# Neural-network predictions for possibly hypothetical materials (not simulated directly)

- crystalline IrRu/a-HfO2 interface, with 7 O/nm² at the interface: ML-r²SCAN (remark: a learned potential made the glass; this method failed a lab check) effective work function 5.85 eV
- Rh3Ir/a-Al2O3 interface: ML-r²SCAN (remark: a learned potential made the glass; this method failed a lab check) effective work function 4.85 eV